Learned estimates of DFT results for materials that may not exist (not calculations).

compound & symmetry & method & result \\
\hline
AgCrW2O8 & C2/c & ML-r2SCAN+U & hole effective mass 6.4 m0 \\
antiperovskite Li$_{3}$SeF & - & an ML model of a calculation of effective masses (r2SCAN on HSE06's structure, without spin-orbit coupling) & average hole effective mass 0.81 m0 \\
orthorhombic YbEuPb$_{2}$F$_{14}$ & C222$_{1}$, orthorhombic & ML-DFT (r2SCAN) & hole effective mass 23.6 m0 \\
monoclinic Sb$_{2}$S$_{5}$ & P2/c, monoclinic & ML-r2SCAN+rVV10 & hole effective mass 1.07 m0 \\
SiS & Cmc21 & ML-r2SCAN+rVV10 & hole effective mass 0.51 m0 \\
monoclinic Ti$_{3}$Ga$_{9}$P$_{3}$W$_{2}$O$_{30}$ & P2$_{1}$/m, monoclinic & ML-r2SCAN+U & hole effective mass 11.6 m0 \\
tetragonal Ti$_{2}$RuPdSb$_{2}$ & I$\bar{4}$2d, tetragonal & ML-DFT (r2SCAN) & hole effective mass 1.18 m0 \\
monoclinic Y$_{10}$Nb$_{4}$O$_{25}$ & Pm, monoclinic & ML-DFT (r2SCAN) & hole effective mass 4.0 m0 \\